Neural-network predictions for real and hypothetical materials (not first-principles results)

Y₄Sc₁₀GaCu₃Ir₆ (Cmc2₁) / ML-r²SCAN / minimum unscreened plasma energy over polarizations 1.6 eV
CeGa₂Zn₂ (I4/mmm) / ML-r²SCAN / minimum unscreened plasma energy over polarizations 3.4 eV
Ta₅GeBSb (R-3m) / ML-r²SCAN / minimum unscreened plasma energy over polarizations 3.1 eV
SrGa₂WGe (Imm2) / ML-r²SCAN / minimum unscreened plasma energy over polarizations 2.6 eV
Ca₂MgIr₂ (Immm) / ML-r²SCAN / minimum unscreened plasma energy over polarizations 2.9 eV
Sr₂NiCuC (P4/mmm) / ML-r²SCAN / minimum unscreened plasma energy over polarizations 2.4 eV
Mg₅NiCu₄ (P4/mmm) / ML-r²SCAN / minimum unscreened plasma energy over polarizations 7.0 eV
YRuV (P4/nmm) / ML-r²SCAN / minimum unscreened plasma energy over polarizations 2.1 eV
La₂HgCu (Amm2) / ML-r²SCAN / minimum unscreened plasma energy over polarizations 2.9 eV
La₅V₄In (P4/mmm) / ML-r²SCAN / minimum unscreened plasma energy over polarizations 1.4 eV
Sr₂ZnInAl₂ (P4mm) / ML-r²SCAN / minimum unscreened plasma energy over polarizations 1.8 eV
Ti₄CuBi (P4/mmm) / ML-r²SCAN / minimum unscreened plasma energy over polarizations 1.8 eV